Pr2W3O12 (Pbcn) by ML-r²SCAN -> lattice vibrational free energy at 100 K 62.1 meV atom⁻¹
CaMg₄Mn₂In₈S₁₉ (P1) by ML-r²SCAN -> zero-point vibrational energy (ZPVE) 37.9 meV atom⁻¹
ordered Ba₀.₅Sr₅.₅MgIr (Pm) by ML-r²SCAN -> imaginary permittivity ε″ at 633 nm 7.8
Ca₃Ta₃MoN₈ (R3̄m) by ML-r²SCAN -> Young's modulus of elasticity 327 GPa